Surrogate-model predictions

{"formula": "Pnma PdGe(111) on P6222 NbGe2(10-10)", "xc": "ML-estimated r²SCAN+rVV10", "work of separation [J/m^2]": 2.56}
{"formula": "cubic Ge(110)/orthorhombic CaTiO3(010)", "xc": "ML-estimated r²SCAN+rVV10", "work of separation [J/m^2]": 0.77}
{"formula": "rhombohedral Bi2Te3(0001)/ε-GaSe(0001)", "xc": "ML-estimated r²SCAN+rVV10", "work of separation [J/m^2]": 0.21}
{"formula": "tetragonal Ta2B(001)/tetragonal PrOBr(001)", "xc": "ML-estimated r²SCAN+rVV10", "remark": "this method failed a lab check: work of separation", "work of separation [J/m^2]": 0.81}